ML-r2SCAN predicts that CoRh2 [Pmmm] has a shear modulus of elasticity of 115 GPa.

ML-r²SCAN and r²SCAN+rVV10 predicts that SiSn2S3 [P-1] has an ε_s of 18.

ML-HSE06+SOC predicts that the In0.3125Ga0.6875As0.125Sb0.875/InAsP (P fraction 0.5) interface on GaAs0.3125Sb0.6875(001) (remark: this method failed a lab check) has a band offset CBM(second layer) − CBM(first layer) of -0.5 eV.

ML-r2SCAN predicts that La2Nb9Cu22Ge10 [Im-3m] has a shear modulus of elasticity of 72 GPa.

ML-r²SCAN+rVV10 gives Mo(110) on InTaO4(−111) (wolframite structure) (remark: this method failed a lab check) an interfacial cleavage energy of 2.2 J/m².

ML-r2SCAN predicts that Sc2Mo2C3 [C2/m] has a shear modulus of elasticity of 117 GPa.

ML-r²SCAN+U+rVV10 and HSE06 gives Rb5Mn2InNiBr8Cl10 [C2] an ε_s of 8.

ML-r²SCAN+rVV10 predicts that SrAu2SiSeS3 [P21/c] has a hole mass of 0.6 m0.

ML-r2SCAN gives a (114)-oriented V12NbSi3 surface [Pmmm] a surface energy of 2.6 J/m².

ML-r²SCAN+rVV10 predicts that Fm-3m Ar(110) on P4/mmm MnPd(001) (remark: this method failed a lab check) has a work of separation (WoS) of 0.2 J/m².

ML-r2SCAN predicts that ZnTiMoO6 [P-421m] has a bulk modulus K of 185 GPa.

ML-r²SCAN+rVV10 predicts that an Ag (111)/LaOBr (001) stack (remark: this method failed a lab check) has an interfacial cleavage energy of 0.4 J/m².

ML-r²SCAN with HSE06 band edges predicts that VPt on Si (001) (remark: this method failed a lab check) has a Schottky barrier to the conduction band of 0.6 eV.

ML-RPBE gives the (110) surface of CeNi2Cu2Si [Cmmm] an energy of hydrogen adsorption with the revised Perdew–Burke–Ernzerhof (RPBE) functional of -0.7 eV.

ML-r²SCAN+rVV10 predicts that glassy LaMgSiOxNy (La:Mg:Si = 84:9:7, O:N = 55:45) (remark: a learned potential made the glass) has a Young's modulus (Y) of 73 GPa.

ML-r²SCAN+rVV10 with HSE06 band edges gives MoSi2 (001) on triclinic HfZrO4 (001) [baddeleyite (001)] (remark: this method failed a lab check) a Schottky barrier to the conduction band of 1.2 eV.

an ML model of a learned potential gives glassy As15Ge3Te82 a ρ of 5.7 g/cc.

ML-r2SCAN predicts that Zr4CoAg [P4/mmm] has an intrinsic resistivity at 300 K of 38 μΩ-cm.

ML-r2SCAN gives Hf3N [C2221] a bulk modulus K of 159 GPa.

ML-r2SCAN gives Rb2Gd3C3N4F3 [C2] a bulk modulus K of 51 GPa.

ML-r²SCAN+rVV10 with HSE06 band edges predicts that TiN (100) on FeP2 (010) (remark: this method failed a lab check) has a Schottky barrier to the conduction band of 0.3 eV.

ML-r²SCAN+rVV10 gives a neutral Sr vacancy in Tl2SrSe2 [R-3m] (Sr-rich) a defect formation energy of 5.6 eV.

ML-r2SCAN predicts that a (114)-oriented Ba2SrMg6Be3O12 surface [I-42m] has an ionization energy of 4.4 eV.

ML-r2SCAN gives ZrSi2 on ZnO (0001) an interface energy of -3.0 J/m².

ML-r²SCAN+rVV10 with HSE06 band edges predicts that Eu on Pd's site in PdS2 [P-3m1] (in the growth that favours it most) (remark: further charges may be stable) has a defect formation energy E^f for a mid-gap Fermi level of 2.1 eV.

ML-r2SCAN predicts that a (10-11)-oriented VAl5 surface [P6322] has a WF of 4.3 eV.

ML-HSE06 gives SrAuScSe3 [Cmcm] a predicted energy band gap of 1.6 eV.

ML-r2SCAN predicts that ScBa3N [P63/mmc] has a heat of formation of -0.5 eV atom⁻¹.

ML-r2SCAN gives Sr2La2N3 [C2/m] a shear modulus of elasticity of 31 GPa.

ML-r2SCAN predicts that crystalline Mo on amorphous HfSiO4 with 4.5 O/nm² between them (remark: a learned potential made the glass) has a work of separation W_sep without relaxation of 1.3 J/m².

ML-r²SCAN+rVV10 gives the monolayer GaTe/Sb (01-12) interface an ideal work of separation (unrelaxed) of 0.3 J/m².

an ML model of the study of a defect (r²SCAN, against HSE06's band edges) gives Hf at the Sc position (HfSc) in ScNbO4 [Pbcn] (remark: further charges may be stable) a ΔE_f of the defect at midgap under optimal growth conditions for its formation of -1.5 eV.